Machine-learning estimates, not calculations

baddeleyite-type HfO2, single Hf vacancy as a nearest neighbour of substitutional Mn on the Hf site
functional: ML-HSE06
binding energy (positive if they attract) (Mn_Hf(0) + v_Hf(0) → Mn_Hf–v_Hf(0)): 0.64 eV

ZrO2 (space group P21/c), Ta migration by the interstitial mechanism, monoclinic, charge +3
functional: surrogate r2SCAN
migration enthalpy: 2.43 eV